Surrogate-model predictions

- monoclinic Ga2O3, phosphorus at the gallium position complexed with phosphorus at the gallium position: surrogate DFT-HSE06 binding energy for P_{Ga}^0 + P_{Ga}^2+ → (P_{Ga}–P_{Ga})^2+ (isolated defects minus complex) 0.88 eV